Machine-learning estimates, not calculations

[ML-r2SCAN+rVV10] rock-salt NdS (100) deposited on orthorhombic CrB (010): work of separation = 2.81 J/m²
[ML-r2SCAN+rVV10] cubic BaSnO₃ (110) deposited on rhombohedral RbYS₂ (101̄4): work of separation = 0.84 J/m²
[ML-r2SCAN+rVV10] Al(001) on MgF2(101) (rutile structure) (remark: this method failed a lab check: a work of adhesion's change between two substrates): work of separation = 0.34 J/m²
[ML-r2SCAN+rVV10] P63/mmc Ti(0001) on Pnma TlF3(101) (remark: this method failed a lab check: work of separation): work of separation = 9.54 J/m²
[ML-r2SCAN+rVV10] rhombohedral Bi (011̄2) deposited on cubic SrTe (100) (remark: this method failed a lab check: work of separation): work of separation = 0.45 J/m²
[ML-r2SCAN+rVV10] fcc Ac (111) deposited on cubic InP (110) (remark: this method failed a lab check: work of separation): work of separation = 1.74 J/m²
[ML-r2SCAN+rVV10] defect chalcopyrite ZnAl₂Se₄ (100) deposited on tetragonal SrWO₄ (001): work of separation = 0.25 J/m²
[ML-r2SCAN+rVV10] cubic Fe (100) deposited on PuBr3-type DyCl₃ (010) (remark: this method failed a lab check: work of separation): work of separation = 0.68 J/m²